## rhombohedral Si3N4 in R-3m, no. 166, (01-18) surface, from the bulk band edges
ML-r²SCAN results
ionization energy: 6.20 eV

## trigonal AlMnB3O7 in P3, no. 143, (10-12) surface, from the bulk band edges
ML-r²SCAN results
ionization energy: 6.59 eV

## CdSiS3 in P21/c, (110) surface, from the bulk band edges
ML-r2SCAN+rVV10 results
ionization energy: 6.71 eV

## Na3PtIn3O8 in C2/m, (20-1) surface, from the bulk band edges
ML-HSE results
ionization energy: 5.75 eV